Estimates, from a fitted model

The standard ML-estimated energy gap of HoFe0.2Cr0.8O3 is 2.25 eV.

The standard ML-estimated static dielectric constant of LiNbN2 is 140.

The standard ML-estimated elastic constant C44 of Mo3Sb6.46Te0.54 is 148 gigapascals.

The standard ML-estimated energy gap of Mg0.9215Ca0.0485Ga1.98O4 is 5.32 eV.

The standard ML-estimated volume per atom of Sr0.5Ba2.5Yb4O9 is 15.57 Å³.

The standard ML-estimated volume per atom of GdReWO8 is 14.99 Å³.

The standard ML-estimated thermal conductivity of YbRh2P2 is 0.081 W/(cm K).

The standard ML-estimated linear thermal expansion coefficient of Mg2IrO4 [No. 148] is 5.2 ×10⁻⁶ K⁻¹.

The standard ML-estimated Poisson coefficient of CsLiS2Cl10 is 0.21.

The standard ML-estimated thermal conductivity of Al0.14Ga0.86As is 0.069 W/(cm K).

The standard ML-estimated bulk modulus of MgCdIn6Pb3Se14 is 26.8 GPa.

The standard ML-estimated Debye characteristic temperature of Gd4MnGa6Ge6 is 290 K.